Predictions of a model fitted to DFT (not first-principles results).

| Formula | Method | Remark | Separation work [J m⁻²] |
|---|---|---|---|
| P42/mnm SnO2(110) on Pnma GdAlO3(110), fit 2 | ML-r2SCAN+rVV10 | this method failed a lab check | 2.1 |